Machine-learning estimates, not calculations

Q: What does ML-predicted r2SCAN+rVV10 give for a LaCu<sub>2</sub> (0001) (P6/mmm)/TbTe (100) (Fm-3m) junction?
A: The separation work is 1.4 J m⁻².

Q: What does ML-predicted r2SCAN+rVV10 give for Li (110) in contact with RuB<sub>2</sub> (210) (remark: this method has passed no lab check, and failed one on pairs that react)?
A: The ideal work of separation (W<sub>sep</sub>) is 2.7 J m⁻².

Task: estimate the ML-predicted r2SCAN+rVV10 result for a Pt (100) (Fm-3m)/MoO<sub>2</sub> (100) (P2<sub>1</sub>/c) junction.
Answer: separation work 2.1 J m⁻²

Q: What does ML-predicted r2SCAN+rVV10 give for a Ba<sub>3</sub>SnO (100) (Pm-3m)/Ru<sub>4</sub>Si<sub>3</sub> (010) (Pnma) junction?
A: The separation work is 1.8 J m⁻².

Q: What does ML-predicted r2SCAN+rVV10 give for Ia-3 In2O3(100) on I23 Bi12GeO20(100)?
A: The separation work is 1.3 J m⁻².

Task: estimate the ML-predicted r2SCAN+rVV10 result for a W<sub>2</sub>C (111) (Pbcn)/TaB<sub>2</sub> (10-12) (P6/mmm) junction.
Answer: separation work 4.6 J m⁻²

Task: estimate the ML-predicted r2SCAN+rVV10 result for a MoO<sub>2</sub> (001) (P4<sub>2</sub>/mnm)/KF (100) (Fm-3m) junction (remark: this method failed a lab check: work of separation).
Answer: separation work 0.7 J m⁻²

Q: What does ML-predicted r2SCAN+rVV10 give for R-3m NaTmS2(10-14) on Pnma SrZnO2(001)?
A: The separation work is 1.1 J m⁻².

Q: What does ML-predicted r2SCAN+rVV10 give for a FeAl<sub>3</sub>Si<sub>2</sub> (100) (Pbcn)/VB<sub>2</sub> (10-12) (P6/mmm) junction?
A: The separation work is 3.3 J m⁻².

Q: What does ML-predicted r2SCAN+rVV10 give for Pm-3m ThTe(110) on Pnma Ru2Si(010)?
A: The separation work is 2.9 J m⁻².

Task: estimate the ML-predicted r2SCAN+rVV10 result for a ThTe (110) (Pm-3m)/YB<sub>12</sub> (110) (Fm-3m) junction.
Answer: separation work 3.4 J m⁻²

Task: estimate the ML-predicted r2SCAN+rVV10 result for an AlB<sub>2</sub> (10-11) (P6/mmm)/Zr<sub>3</sub>Te (101) (I-4) junction.
Answer: separation work 2.5 J m⁻²

Task: estimate the ML-predicted r2SCAN+rVV10 result for a Pm (0001) (P6<sub>3</sub>/mmc)/Ta<sub>2</sub>B (101) (I4/mcm) junction.
Answer: separation work 3.3 J m⁻²

Q: What does ML-predicted r2SCAN+rVV10 give for a BaPd (010) (Cmcm)/GeAsSe (001) (Pnna) junction (remark: this method failed a lab check: work of separation)?
A: The separation work is 1 J m⁻².

Task: estimate the ML-predicted r2SCAN+rVV10 result for a ScB<sub>2</sub> (10-11) (P6/mmm)/Te<sub>2</sub>O<sub>5</sub> (100) (P2<sub>1</sub>) junction (remark: this method failed a lab check: work of separation).
Answer: separation work 4.6 J m⁻²

Q: What does ML-predicted r2SCAN+rVV10 give for a Rh<sub>2</sub>P (111) (Fm-3m)/AlP (110) (F-43m) junction (remark: this method failed a lab check: work of separation)?
A: The separation work is 1.6 J m⁻².